ML-HSE06 predicts that RuSn4 (P21/c) has an estimated Eg of 0.00 eV.
ML-HSE06 predicts that C₁₇H₁₄FCuO₂S (P1̄, #2) has an estimated Eg of 3.12 eV.